According to ML-HSE06 + SOC, the Ge/Ga₀.₀₆₂₅Al₀.₉₃₇₅P heterojunction, pseudomorphic on GaAs₀.₈₇₅P₀.₁₂₅(001) (remark: this method failed a lab check) has a hole barrier from the first layer into the second of 1.6 eV.